Estimates from a network trained on simulations for materials that may not exist (not simulated directly)

Formula, Symmetry, Functional, Transverse elastic wave velocity v_t [km s⁻¹]
ZnTiOsIr, F-43m, ML-r²SCAN, 2.64
La6NiSb2, P-62m, ML-r2SCAN+rVV10, 1.85
RbCu3Se2, C2/m, ML-r²SCAN, 1.72
TiMn2PtP4, P-3m1, ML-r²SCAN, 3.42
Na6Se3S2, R-3m, ML-r2SCAN+rVV10, 2.29
NiCr5S8, P-1, ML-r²SCAN, 3.56
Sr2Y3Pt2, C2/m, ML-r²SCAN, 1.82
Y5Ga2Sb, I4/mcm, ML-r²SCAN, 2.46
Mg4Si3As2Rh, P-4m2, ML-r²SCAN, 2.82
Ti4GaSnC2, P-6m2, ML-r²SCAN, 4.38
La3Mg4Si4, Immm, ML-r²SCAN, 3.35
Ir2Ni3Ru3, Pmmm, ML-r²SCAN, 3.27
NaB3O5, Pna21, ML-r²SCAN, 3.99
Ca3Cr3(AsO4)4, P-1, ML-r2SCAN+U, 3.26
Ti4H6CuO5, Pmn21, ML-r2SCAN+rVV10, 3.66
Zr2SiCu, P4/mmm, ML-r²SCAN, 2.74
NiPdPtGa, Pmmm, ML-r²SCAN, 2.42
V2Ir4Zn3, C2/m, ML-r²SCAN, 2.51
TiNi2SnPd2Au6, C2/m, ML-r²SCAN, 1.64
CsSb, P21/c, ML-r2SCAN+rVV10, 1.096
Sr2Y3Se6, C2/m, ML-r2SCAN+rVV10, 2.61
RuSnBi, Pmn21, ML-r²SCAN, 2.33
Ti16Si4B2S3Cl, P4/mmm, ML-r²SCAN, 4.39
Li3Mn5NiO12, R3m, ML-r2SCAN+U, 3.98